* a-Zr₀.₅₉P₀.₃₅Ge₀.₀₆: ML-r2SCAN+rVV10 (remark: a learned potential made the glass) Young's modulus 135 GPa
* a-B₀.₃₈Si₀.₃₅Ta₀.₂₇Ox: ML-DFT (r2SCAN) (remark: a learned potential made the glass) static k value 6.46
* 1L-ZrS₂/HfSiS interface: ML-r2SCAN+rVV10 unrelaxed interfacial cleavage energy 0.27 J/m2
* SrCoFeO₆ (#149): ML-r2SCAN+U electron effective mass m* 7.5 m_0
* Ba₃Au₂Sn₂ (#12), (001) surface plane: ML-DFT (r2SCAN) specific surface energy 0.46 J/m2
* K(NO₃)₃·3H₂O (#148): ML-r2SCAN+rVV10 m_h* 31.8 m_0
* Sc₄MgHf₂ (#166): ML-DFT (r2SCAN) estimated energy gap 0.00 eV
* Ni₈AuGe₂ (#71): ML-DFT (r2SCAN) intraband plasma frequency 3.61 eV
* Rb₂MgCd₂S₄ (#12): ML-r2SCAN+rVV10 formation enthalpy -1.20 eV/atom
* Nb₆Sn₇Ir₃O₃₅ (#1): ML-DFT (r2SCAN) static dielectric constant κ 25.2
* CaSe₂S (#113), (100) surface plane: ML-DFT (r2SCAN) ionisation energy 5.73 eV
* a-Ta₀.₇₃Hf₀.₂Al₀.₀₇Ox: ML-r2SCAN+rVV10 (remark: a learned potential made the glass) Young's modulus 101 GPa